Estimates, from a fitted model

Table. ML-estimated band gap [electron volts].
Ag2Sn0.2Ge0.8S3 is 1.9
CdSiN2 is 3.2
Dy2Mn2ZnSnS8 is 2.0
RbNd0.8Sm0.2Se2 is 2.8
Sr2Mg2ClO6 is 5.5
BP0.8Ge0.2 is 2.0
Cu0.93Ag0.07InTe2 is 1.0
NbAg3Te4 (space group P-43m) is 1.4
KGaTe2 is 1.6
Ga1.94Cu0.06S2.95 is 2.7
V1.2P0.8O3 is 1.2
As3KO5 is 3.9
Cs3Dy3Cd3Ga4S15 is 3.1
CaCuSeBr is 2.8
Cs6Zn0.1Mn0.9Se4 is 2.5
Li2In2GeSe0.6S5.4 is 3.2
orthorhombic Ba2ScGaTe5 (space group #36) is 1.0
InP0.75Sb0.25 is 0.9
monoclinic Cl2Mn3O6Te2 (space group #12) is 3.3
SiV2O7 is 2.7
Ba0.91Sr0.09TiO3 is 3.3
CeAg2P2S7 is 2.1
Na9LiTiGe6Se19 is 1.9
Rb2PdBr2F2 is 1.9
LiTaS2 is 1.4
Nb2Tl2SnSe6 is 0.61
TbBiAs2O8 is 3.7
CaCu1.88Ag0.12S2 is 2.5
Sr0.1Ca0.9Au2B28 is 1.3
Ni(CO)2 is 2.6
KSmSe2 is 3.0
In(SbS2)2 is 1.6